compound & method & remark & estimated Tauc gap [eV] \\
\hline
71.8WO$_3$-28.2Al$_2$O$_3$ glass (mol%) & ML-r2SCAN with HSE06's shift & a learned potential made the glass; this method failed a lab check & 4.29 \\
49.7HfO$_2$-15.6Al$_2$O$_3$-23.1SiO$_2$-11.6ZrO$_2$ glass (mol%) & ML-r2SCAN with HSE06's shift & a learned potential made the glass; this method failed a lab check & 5.65 \\
amorphous Si47Ni37Ca16 oxide & ML-r2SCAN with HSE06's shift & a learned potential made the glass; this method failed a lab check & 5.05 \\
amorphous La34Zr29Si29Ni8 oxynitride with 33% N & ML-r2SCAN with HSE06's shift & a learned potential made the glass; this method failed a lab check & 3.64 \\
Ge$_{29}$Se$_{39}$Te$_{32}$ glass & ML-r2SCAN with HSE06's shift & a learned potential made the glass; this method failed a lab check & 0.96 \\
amorphous Sb26Ge16Te58 & ML-r2SCAN with HSE06's shift & a learned potential made the glass; this method failed a lab check & 0.59 \\
98ZrO$_2$·2GeO$_2$ glass & ML-r2SCAN with HSE06's shift & a learned potential made the glass; this method failed a lab check & 5.04 \\
amorphous Hf55B45 oxide & ML-r2SCAN with HSE06's shift & a learned potential made the glass; this method failed a lab check & 5.86 \\
Si$_{0.71}$Ba$_{0.22}$Zr$_{0.07}$O$_{1.251}$N$_{0.353}$ glass & ML-r2SCAN with HSE06's shift & a learned potential made the glass; this method failed a lab check & 4.63 \\
Ge$_{34}$As$_{19}$Te$_{34}$Se$_{13}$ glass & ML-r2SCAN with HSE06's shift & a learned potential made the glass; this method failed a lab check & 0.63 \\
Si$_{0.93}$Al$_{0.07}$O$_{1.196}$N$_{0.513}$ glass & ML-r2SCAN with HSE06's shift & a learned potential made the glass; this method failed a lab check & 5.59 \\
amorphous Si51Se34Mg8Hf7 oxide & ML-r2SCAN with HSE06's shift & a learned potential made the glass; this method failed a lab check & 5.03 \\
P$_{16}$Se$_{51}$Te$_{33}$ glass & ML-r2SCAN with HSE06's shift & a learned potential made the glass; this method failed a lab check & 0.93 \\
81TiO$_2$·19GeO$_2$ glass & ML-r2SCAN with HSE06's shift & a learned potential made the glass; this method failed a lab check & 4.11 \\
57TiO$_2$-43SnO$_2$ glass (mol%) & ML-r2SCAN with HSE06's shift & a learned potential made the glass; this method failed a lab check & 3.81 \\
Zr$_{0.88}$La$_{0.12}$O$_{1.798}$N$_{0.095}$ glass & ML-r2SCAN with HSE06's shift & a learned potential made the glass; this method failed a lab check & 4.29 \\
amorphous Ta22As27Sb5Te46 & ML-r2SCAN with HSE06's shift & a learned potential made the glass; this method failed a lab check & 1.09 \\
Si$_{0.91}$Zr$_{0.09}$O$_{0.898}$N$_{0.735}$ glass & ML-r2SCAN with HSE06's shift & a learned potential made the glass; this method failed a lab check & 3.95 \\
amorphous Ge66Se24S10 & ML-r2SCAN with HSE06's shift & a learned potential made the glass; this method failed a lab check & 0.51 \\
amorphous Si53B27P20 oxide & ML-r2SCAN with HSE06's shift & a learned potential made the glass; this method failed a lab check & 7.89 \\
Si$_{0.6}$Al$_{0.29}$B$_{0.11}$O$_{0.522}$N$_{0.852}$ glass & ML-r2SCAN with HSE06's shift & a learned potential made the glass; this method failed a lab check & 4.89 \\
amorphous Ta84Mo16 oxide & ML-r2SCAN with HSE06's shift & a learned potential made the glass; this method failed a lab check & 4.24 \\
81.7SrO-12.4Y$_2$O$_3$-5.9Ta$_2$O$_5$ glass (mol%) & ML-r2SCAN with HSE06's shift & a learned potential made the glass; this method failed a lab check & 4.45 \\
Si$_{0.69}$Y$_{0.31}$O$_{1.165}$N$_{0.453}$ glass & ML-r2SCAN with HSE06's shift & a learned potential made the glass; this method failed a lab check & 5.03 \\
amorphous La65Sc27Al8 oxide & ML-r2SCAN with HSE06's shift & a learned potential made the glass; this method failed a lab check & 5.17 \\
amorphous Ga4Te89S7 & ML-r2SCAN with HSE06's shift & a learned potential made the glass; this method failed a lab check & 0.49 \\
67Sc$_2$O$_3$-33P$_2$O$_5$ glass (mol%) & ML-r2SCAN with HSE06's shift & a learned potential made the glass; this method failed a lab check & 5.90 \\
amorphous Ti49Ba22Ni21W8 oxide & ML-r2SCAN with HSE06's shift & a learned potential made the glass; this method failed a lab check & 4.18 \\
amorphous Al47Si34Y19 oxide & ML-r2SCAN with HSE06's shift & a learned potential made the glass; this method failed a lab check & 6.29 \\
57SiO$_2$-43ZnO glass (mol%) & ML-r2SCAN with HSE06's shift & a learned potential made the glass; this method failed a lab check & 4.32 \\
amorphous SiSrAlOxNy (Si:Sr:Al = 56:33:11, O:N = 64:36) & ML-r2SCAN with HSE06's shift & a learned potential made the glass; this method failed a lab check & 4.86 \\
Bi$_{40}$Ga$_{28}$As$_{13}$Te$_{19}$ glass & ML-r2SCAN with HSE06's shift & a learned potential made the glass; this method failed a lab check & 0.54 \\